Surrogate-model predictions for real and hypothetical materials (not first-principles results):

The (010) surface of Cs2Hg(SO4)2·6H2O in P21/c (from the bulk band edges) was studied in ML-HSE06, where its E_vac − E_VBM equals 7.56 eV.
C18H20 (11-1) in P2_1/c, monoclinic (from the bulk band edges) was studied in ML-HSE06, where its E_vac − E_VBM equals 5.80 eV.